# Approximate values from a learned model for possibly hypothetical materials (not simulated directly)

compound & method & remark & ρ [g/cm^3] \\
\hline
amorphous 62.1SiO2-13Ta2O5-24.9MgO (mol%) & ML-r²SCAN+rVV10 & a learned potential made the glass & 3.95 \\
amorphous 51SiO2-28HfO2-21MgO (mol%) & ML-r²SCAN+rVV10 & a learned potential made the glass & 4.56 \\
a-Ba47Te53 & ML-r²SCAN+rVV10 & a learned potential made the glass & 5.25 \\
a-Ag45S41Te14 & ML-r²SCAN+rVV10 & a learned potential made the glass & 6.18 \\